Within ML-r²SCAN, ErH2/GaSb (110) is found to have an interfacial energy of 0.41 J/m².
NaInB3 (R-3m, rhombohedral) was studied in ML-r²SCAN, where its high-frequency dielectric constant ε_∞ (r2SCAN) equals 7.66.
Within ML-r2SCAN+rVV10, amorphous Ta47Hf27Ba26 oxide (remark: a learned potential made the glass) is found to have a dens. of 7.47 g/cc.
RbAgBeBr4 (P2_1/m, monoclinic) was studied in ML-r2SCAN+rVV10, where its formation energy from the elements equals -1.21 eV atom⁻¹.